Neural-network predictions for possibly hypothetical materials (not first-principles results):

BaHf0.25Ti0.75O3/Ba0.5Pb0.5ZrO3 on PbSnO3(001) / an ML model of a dielectric-dependent hybrid + spin-orbit coupling (remark: this method failed a lab check) / VBO (BaHf0.25Ti0.75O3 relative to Ba0.5Pb0.5ZrO3) -0.53 eV
KVO2(IO3)2 (space group #2) / ML-r²SCAN / valence-band hole effective mass 5.6 m_e